Output of a DFT surrogate for materials that may not exist (not first-principles results):

ML-DFT-HSE06 run on PdPbCl6 (R-3m, rhombohedral) finished: predicted band-gap energy = 1.8 eV
ML-DFT-r2SCAN run on La2HgS (I41/amd), (105) surface finished: E_vac − E_F = 2.7 eV
ML-r2SCANh run on NbZrMgLiO6 (R3, rhombohedral) finished: high-frequency dielectric constant = 4.0
ML-r2SCAN+rVV10 run on glassy Hf12Sb37Se51 (remark: a learned potential made the glass) finished: tensile modulus = 27 GPa